Estimates, from a fitted model

# ML-estimated highest phonon frequency [cm⁻¹]; ML-estimated Debye characteristic temperature [K]; ML-estimated formation enthalpy [eV/atom]; ML-estimated volume per atom [Å³]
Sr2TbSbO6, 735, 457, -3.02, 14.20
MgNiSe3O8, 858, 397, -1.36, 12.82
BAg(CAl)2, 1149, 542, -0.19, 11.53
sodium orthovanadate, 860, 427, -2.31, 13.60
Cs2PdC6N6 (space group P-31m, #162), 2373, 134, 0.05, 22.8
Ag2SrP4O12, 1231, 360, -2.30, 13.29
Ge3V2, 321, 460, -0.22, 14.75
NaV1.84Mn0.16O5, 991, 418, -2.42, 12.79
AgIrC2, 1286, 287, 0.34, 12.79
CaVTeO5F, 925, 346, -2.43, 13.78
InP0.86Sb0.14, 324, 278, -0.31, 26.5
MnRuS3, 398, 362, -0.73, 16.48
CsFe3F10, 651, 321, -2.67, 14.98
Cs0.7K0.3F (space group Fm-3m), 188, 201, -2.90, 24.3
CsAgCN (space group Pnma, #62), 2155, 135, 0.04, 27.8
HgC4OF2H4Re2, 2947, 200, -0.53, 12.90
AsPt, 222, 196, -0.43, 17.02
DyAgS2, 288, 224, -1.52, 22.5
AsBrO, 701, 171, -0.94, 22.8
Al6C4O2, 825, 875, -1.14, 10.64
beryllium chromate, 1069, 434, -2.07, 12.90
In6Ge4O17, 883, 415, -1.96, 12.61
K3Br9Sb2, 213, 141, -1.23, 35.9
Ag3Mo2O4F8, 929, 181, -1.88, 14.06